Estimates, from a fitted model

Columns: ML-estimated CTE [10⁻⁶/K]; ML-estimated melting temperature [K]
Y2.98Ca0.02FeO6, 8.8 2183
Cs2CuO4Si, 14.7 1354
AgAlF6Sr, 17.3 1054
DyFeO5Pb, 8.3 1667
MnMo3NiS8, 10.6 1375
Cr1.8Ni0.2P, 12.8 1543
HfSe, 9.0 2428
SrSi2Se4, 14.8 1150
Ni0.7Be0.3O, 10.7 2068
Zn1.8Ni0.2, 21.0 894
Zn0.8Fe0.2S (P63mc), 7.8 1638
Na0.98Sc0.86Co0.14O2, 13.4 1834
Ca3P2, 14.9 1817
AlCu3, 16.2 1300
Cl6HfTi, 17.0 931
Gd0.5Fe0.5, 13.1 1334